Calculated results with some random noise added

| formula | space group | system | method | remark | result |
|---|---|---|---|---|---|
| cubic boron arsenide | F-43m, #216 | silicon–silicon complex (Si_As–Si_As) | approximate HSE06 | - | binding energy (positive means attraction) for neutral pair from neutral constituents -0.17 eV |
| monoclinic HfO2 | P21/c | Mg on Hf's site next to Nb on Hf's site | approximate HSE06 | the host may rearrange around Mg_Hf–Nb_Hf(+1); the host may rearrange around Mg_Hf(+2) | binding energy (positive means attraction) for Fermi level at the host's own trapped hole's level -0.05 eV |
| bixbyite indium sesquioxide | Ia-3, #206 | tungsten–carbon complex (W_In–C_O) | approximate HSE06 | a level of C_O–W_In may be missing | binding energy (positive means attraction) for Fermi energy at the conduction band edge 2.79 eV |
| wurtzite AlN | P63mc | Hf on Al's site next to Ti on Al's site | approximate HSE06 | - | binding energy (positive means attraction) for (Hf_Al–Ti_Al)^{0} formed from Hf_Al^{0} + Ti_Al^{0} 1.02 eV |
| wurtzite GaN | P63mc | F on N's site next to Mg on Ga's site | approximate HSE06 | - | binding energy (positive means attraction) for neutral pair from neutral constituents 2.89 eV |
| bixbyite scandium(III) oxide | - | vacancy–nitrogen complex (Va_O–N_O) | approximate HSE06 | - | binding energy (positive means attraction) for (N_O–Va_O)^{2+} formed from N_O^{0} + Va_O^{2+} 0.33 eV |
| tungstenite (tungsten disulphide) | P63/mmc, #194 | tungsten divacancy (Va_W–Va_W) | approximate HSE06 | - | binding energy (positive means attraction) for neutral pair from neutral constituents 2.09 eV |
| C | Fd-3m | Si on C's site next to interstitial H | approximate HSE06 | - | binding energy (positive means attraction) for (Si_C–H_i)^{+} formed from Si_C^{0} + H_i^{+} 0.12 eV |